Surrogate-model predictions

[ML-r²SCAN+rVV10] fcc Cu(100)/cubic YbHg(110) interface: work of separation (WoS) = 2.6 J/m^2
[ML-r²SCAN+rVV10] cubic ScB12(111)/orthorhombic AlGaN2(010) [wurtzite (10-10)] interface (remark: this method failed a lab check: work of separation): work of separation (WoS) = 3 J/m^2
[ML-r²SCAN+rVV10] tetragonal TiAl(101)/3C-Ag(110) interface: work of separation (WoS) = 2.4 J/m^2
[ML-r²SCAN+rVV10] Cc Cu2SiS3(010) on P21/m HfSe3(10-1): work of separation (WoS) = 0.6 J/m^2
[ML-r²SCAN+rVV10] tetragonal MoB(001)/hexagonal MnAs(10-10) interface: work of separation (WoS) = 2.3 J/m^2
[ML-r²SCAN+rVV10] CuZn(110) on a RhSi(001) substrate (remark: this method has passed no lab check, and failed one on pairs that react): interfacial cleavage energy = 2.6 J/m^2
[ML-r²SCAN+rVV10] orthorhombic MoGe2(001)/cubic CdTe(110) interface (remark: this method failed a lab check: work of separation): work of separation (WoS) = 1.5 J/m^2
[ML-r²SCAN+rVV10] rhombohedral CaCN2(01-12)/stannite-type Ag2ZnSnS4(001) interface: work of separation (WoS) = 0.5 J/m^2
[ML-r²SCAN+rVV10] I4/mcm Hf2Ge(101) on P63/mmc PtSb(10-10): work of separation (WoS) = 2.3 J/m^2
[ML-r²SCAN+rVV10] hexagonal YCu5(10-10)/cubic Ca(100) interface: work of separation (WoS) = 2 J/m^2
[ML-r²SCAN+rVV10] cubic PbTe(110)/cubic perovskite RbCaF3(110) interface: work of separation (WoS) = 0.6 J/m^2
[ML-r²SCAN+rVV10] SnSe(100) [Pnma]/monoclinic Lu2SiO5(20-1) interface: work of separation (WoS) = 0.5 J/m^2
[ML-r²SCAN+rVV10] tetragonal Mo2N(101)/trigonal SrMg2Sb2(0001) interface (remark: this method failed a lab check: work of separation): work of separation (WoS) = 2.1 J/m^2
[ML-r²SCAN+rVV10] Mg(0001) on a LiTaO3(10−10) substrate (remark: this method failed a lab check: a work of adhesion's change between two substrates): interfacial cleavage energy = 1.2 J/m^2
[ML-r²SCAN+rVV10] hexagonal Hf(0001)/rhombohedral B(10-11) interface (remark: this method failed a lab check: work of separation): work of separation (WoS) = 4.8 J/m^2
[ML-r²SCAN+rVV10] P63/mmc Tc(10-10) on Pnma Co2Si(101): work of separation (WoS) = 5.3 J/m^2